{"formula": "Ca7Ni13", "sg": "No. 187", "xc": "ML-r²SCAN", "bulk modulus B [GPa]": 85}
{"formula": "YZn", "sg": "Pm-3m", "case": "(110) surface", "xc": "ML-r²SCAN+rVV10", "γ_surf [J/m2]": 1.34}
{"formula": "amorphous Mo74Nb19Ca7 oxynitride with 82% N", "xc": "ML-r²SCAN with HSE06's shift", "remark": "a learned potential made the glass; this method failed a lab check", "predicted Tauc bandgap E_g [eV]": 2.69}
{"formula": "Ca2AlTc", "sg": "No. 194", "case": "(11-20) surface", "xc": "an ML model of the study of adsorption in HSE06+D4 (starting from r²SCAN's structures)", "energy of adsorption of CO from the D4-corrected HSE06 hybrid functional [eV]": -2.31}
{"formula": "Ti3C2As", "sg": "No. 194", "xc": "ML-r²SCAN", "bulk modulus B [GPa]": 199}
{"formula": "Zn0.875Mg0.125S0.4375Se0.5625–SiGe (Ge fraction 0.84375) heterointerface on Si0.25Ge0.75(001)", "xc": "ML-HSE06 with spin–orbit coupling", "remark": "this method failed a lab check", "valence-band offset (Zn0.875Mg0.125S0.4375Se0.5625 minus Si0.15625Ge0.84375) [eV]": -1.69}
{"formula": "PbSn3O4", "sg": "No. 190", "xc": "ML-r²SCAN", "remark": "without LO-TO splitting", "ω_max(Γ) [cm⁻¹]": 598}
{"formula": "Ru3O4", "sg": "No. 8", "case": "V(Ru)^0, Ru-rich", "xc": "ML-r²SCAN+U", "defect formation energy [eV]": 0.56}
{"formula": "Ti2InC", "sg": "No. 162", "xc": "ML-r²SCAN", "formation energy per atom [eV/atom]": -0.76}
{"formula": "NaLiGeF6", "sg": "No. 149", "xc": "ML-r²SCAN+rVV10", "elastic shear modulus [GPa]": 24.6}
{"formula": "Ni2Pt", "sg": "No. 12", "xc": "ML-r²SCAN", "ħω_p [eV]": 5.56}
{"formula": "Cu2MgSiSeS3", "sg": "No. 8", "case": "Pt(Mg)", "xc": "ML-r²SCAN with HSE06 band edges", "remark": "further charges may be stable", "acceptor level (0/1−) above E_v [eV]": 1.19}